Surrogate-model predictions

rock-salt MgO, Na on Mg's site next to Sn on Mg's site by estimated HSE06 → binding energy, neutral complex from neutral partners 4.65 eV
alpha-Al2O3, B-on-Al substitution paired with a single Sn atom replacing Al at nearest-neighbour distance by ML-predicted HSE06 → binding energy (positive if they attract) (B_Al(-2) + Sn_Al(-1) → B_Al–Sn_Al(-3)) 0.86 eV
wurtzite ZnO (P63mc), interstitial Li next to interstitial vanadium (V, which isn't a vacancy) by ML-predicted HSE06 → E_bind for Li_i^{+} + vanadium_i^{+} ⇌ (Li_i–vanadium_i)^{2+} (positive = bound) -0.29 eV
bixbyite In2O3, P substituting for O next to Mg occupying one In site by ML-HSE06 → binding energy of the pair in charge state 0 0.9 eV
ferroelectric orthorhombic HfO2, first-neighbour pair formed by K at an interstitial site and In occupying one Hf site by ML-predicted HSE06 → energy gain upon In_Hf(0) + K_i(+1) → In_Hf–K_i(+1) 0.27 eV
monoclinic ZrO2, complex of the Sr_Zr substitutional defect and Li occupying one Zr site at nearest-neighbour separation by ML-HSE06 → binding energy in the neutral charge state 1.6 eV
rutile SnO2, complex of a single Fe interstitial and one Cl atom in place of a host O atom at nearest-neighbour separation by ML-HSE06 → binding energy associated with Cl_O(+1) + Fe_i(+1) → Cl_O–Fe_i(+2) -0.41 eV
4H-SiC (P63mc), single Ni interstitial paired with Ge substituting for Si at nearest-neighbour distance by ML-HSE06 → neutral-state association energy 0.08 eV
silicon, extra O atom between lattice sites and a single Cl interstitial side by side by ML-predicted HSE06 → binding energy (Fermi level at the valence band's top) 0.72 eV
Hf0.5Zr0.5O2 in hafnia's polar orthorhombic form, with Hf and Zr in alternate (001) planes, nearest-neighbour pair of Li at a site normally held by Zr and Cu occupying one Hf site by ML-estimated HSE06 → binding energy (positive if they attract) (Cu_Hf(0) + Li_Zr(0) → Cu_Hf–Li_Zr(0)) 1.37 eV
beta-Ga2O3 (C2/m), F on O's site next to interstitial vanadium (V, which isn't a vacancy) by surrogate DFT-HSE06 → binding energy (positive if they attract) (F_O(+1) + vanadium_i(+3) → F_O–vanadium_i(+4)) -1.07 eV
wurtzite AlN (P63mc), first-neighbour pair formed by a single As atom replacing N and Fe occupying one Al site by surrogate HSE06 → binding energy of the +3 complex 1.21 eV
CuAu-I ordered InGaAs2 (P-4m2), first-neighbour pair formed by the Ni_i defect and Ge occupying one In site, an ordered alloy by surrogate HSE06 → energy lowering upon pairing, Ge_In(+1) + Ni_i(0) → Ge_In–Ni_i(+1) 0.11 eV
C (Fd-3m), single Co interstitial in the first coordination shell of substitutional O on the C site by estimated HSE06 → pair binding energy (O_C(0) + Co_i(+1) → O_C–Co_i(+1)) 1.93 eV
wurtzite GaN, interstitial Ga next to interstitial Li by surrogate HSE06 → Fermi-level-dependent binding energy at the conduction band's bottom 0.39 eV
zinc-blende SiGe, Co_i interstitial beside a vacant Ge site, an ordered alloy by ML-estimated HSE06 → binding energy in the neutral charge state 2.07 eV
alpha-quartz GeO2 (P3121), C_i-H_i pair by estimated HSE06 → binding energy associated with C_i(0) + H_i(-1) → C_i–H_i(-1) 2.87 eV
α-quartz SiO2 (P3221), interstitial Li beside F substituting for O by surrogate HSE06 → binding energy at E_F = the valence band's top -1.11 eV
fluorite CaF2, substitutional Si on the Ca sublattice paired with interstitial Be by surrogate HSE06 → binding energy (positive if they attract) (Si_Ca(0) + Be_i(0) → Si_Ca–Be_i(0)) 1.99 eV